At the ML-r2SCAN+U and HSE06 level, Ta2Nb3O11Cl2 [P-1] shows a static relative permittivity of 24.8.
At the ML-r²SCAN level, an amorphous SiO2–HfO2 dielectric stack incorporating a layer of Pm–Sc–O with cation fractions of 75% Pm and 25% Sc (remark: a learned potential made the glass; this method failed a lab check; the HfO2 is largely crystalline) shows a ΔV_T of -0.469 V.
According to ML-PBEsol, Co2In [I4/mmm] has a resistivity ρ at 300 K of 9.2 μΩ cm.
At the ML-r²SCAN level, Nb8Rh23Ag [P4/mmm] shows an estimated VBM–CBM gap of 0.00 eV.
At the ML-r2SCAN with HSE06 band edges level, the LaIr5/ZnO(000-1) metal-semiconductor junction (remark: this method failed a lab check) shows a barrier height Φ_Bn of 0.09 eV.
According to ML-r2SCAN, quasi-harmonic to first order, LaCaB3O7 [C2] has a mean linear thermal expansion coefficient at 300 K from r2SCAN of 8.8 ×10⁻⁶ K⁻¹.
At the ML-r2SCAN+rVV10 level, amorphous Fe55B45 at 2.583 g/cm³ (remark: a learned potential made the glass) shows an E_form of 0.17 eV/atom.
At the ML-r2SCAN+rVV10 with HSE06 band edges level, a hexagonal Yb3Si5(10-10) contact on tetragonal NiSi3P4(100) (remark: this method failed a lab check) shows a barrier height Φ_Bn of 0.54 eV.
At the ML-r²SCAN level, the Ta3Au/AlN(000-1) metal-semiconductor junction shows an interfacial energy of 2.26 J m-2.
At the ML-r2SCAN+D3 level, a-SiSbSe (atomic ratio Si:Sb:Se = 21:6:73) (remark: a learned potential made the glass) shows an E_form of -0.26 eV/atom.
At the ML-r²SCAN level, SiAuF6 [C2/c] shows a CBM effective mass of 20.4 m_e.
At the ML-r²SCAN level, Mg3Zn10Ag10Pd2 [P4/mbm] shows a G of 29.9 GPa.